Machine-learning estimates for known or invented materials (not calculations)

ML-HSE run on Cu7 La1 Pd32 [P-1, triclinic] finished: predicted band gap = 0.00 eV
ML-r²SCAN+rVV10 run on C4H4O6S [Pbam, orthorhombic] finished: CBM effective mass = 5.1 m₀
ML-GW (G₀W₀@HSE06) run on Ba2 Ga1 O6 V1 [Pmn21, orthorhombic] finished: predicted band gap = 5.02 eV
ML-r²SCAN and HSE06 run on Sr2BaIrO6 [P21/c] finished: low-frequency dielectric constant = 17.5
ML-r²SCAN run on Hf1 N2 Ra1(110) slab [Cmce, orthorhombic] finished: specific surface energy = 0.93 J/m2
ML-r²SCAN with HSE06 band edges run on aluminum nitride [P63mc, hexagonal], Si-on-Al substitution (Si_Al), in the growth regime where the defect forms most readily (remark: further charges may be stable) finished: defect formation energy E^f for a mid-gap Fermi level = -0.46 eV
ML-r²SCAN run on V4Ni5B4O21 [Pm] finished: CBM effective mass = 14.2 m₀
ML-r²SCAN run on As3 In1 Nd4 Sc9 Se6(001) slab [P21/m, monoclinic] finished: WF = 2.81 eV